These calculated values have been blurred a little, so none is exact

1. α-Al2O3 (R-3c), Cl on O's site next to Hf on Al's site: approximate HSE06 hybrid DFT (remark: Cl_O–Hf_Al(0) has rearranged away from the named sites; the host may rearrange around Cl_O–Hf_Al(0); the host may rearrange around Cl_O–Hf_Al(-2)) transition level (0/−2) above Ev 7.73 eV
2. 4H-silicon carbide, Mg_{Si}–Mg_{Si} center: approximate HSE06 hybrid DFT (remark: Mg_Si–Mg_Si(-4) may not be converged; Mg_Si–Mg_Si can rearrange into a lower defect) transition level (−3/−4) above Ev 2.7 eV
3. α-quartz silica (P3_221, No. 154), Ge_{Si}–Mg_{Si} center: approximate HSE06 hybrid DFT double acceptor level (−1/−2) above Ev 3.32 eV
4. wurtzite GaN (P63mc), C on Ga's site next to C on N's site: approximate HSE06 hybrid DFT (remark: the host may rearrange around C_Ga–C_N(+3)) transition level (+3/+1) above Ev 0.49 eV
5. baddeleyite-type hafnium oxide, Si_{Hf}–Vac_{Hf} center: approximate HSE06 hybrid DFT (remark: the host may rearrange around Si_Hf–v_Hf(0); Si_Hf–v_Hf can rearrange into a lower defect) transition level (0/−3) above Ev 1.85 eV
6. zinc-blende GaAs (F-43m), Si on Ga's site next to Sn on Ga's site: approximate HSE06 hybrid DFT (remark: at or just beyond a band edge in HSE06) double donor level (+2/+1) above Ev 1.37 eV
7. cadmium telluride, Cl_{Te}–Vac_{Cd} center: approximate HSE06 hybrid DFT transition level (+1/−1) above Ev 0.25 eV
8. silicon, Te_{Si}: approximate HSE06 hybrid DFT donor level (+1/0) above Ev 1.04 eV
9. InGaZnO4 (P2/m), Sn on In's site next to W on In's site, an ordered alloy: approximate HSE06 hybrid DFT triple donor level (+3/+2) above Ev 2.03 eV
10. HZO (Pc, No. 7), La_{Zr}–N_{O} center, chemically ordered alloy: approximate HSE06 hybrid DFT donor level (+1/0) above Ev 1.68 eV
11. hexagonal germanium dioxide, Mg_{Ge}: approximate HSE06 hybrid DFT (remark: the host may rearrange around Mg_Ge(+1); the host may rearrange around Mg_Ge(+2)) double donor level (+2/+1) above Ev 1.1 eV
12. baddeleyite (zirconia), Ta_{Zr}–Vac_{Zr} center: approximate HSE06 hybrid DFT (remark: the host may rearrange around Ta_Zr–v_Zr(0)) transition level (0/−3) above Ev 1.86 eV